Neural-network predictions:

We ran ML-DFT (r2SCAN) on Rh4Pt4Zn3Zr3 (I-4m2, no. 119) and found that its states at Fermi level is 0.316 per eV per atom. When Al23O7 (C2/m) is calculated with ML-r²SCAN+rVV10, the states at Fermi level is 0.212 per eV per atom. When GaCo8Hf2Mg (R3m, no. 160) is calculated with ML-DFT (r2SCAN), the states at Fermi level is 1.00 per eV per atom. When Co6SrAs4 (P-6m2, no. 187) is calculated with ML-DFT (r2SCAN), the states at Fermi level is 0.432 per eV per atom.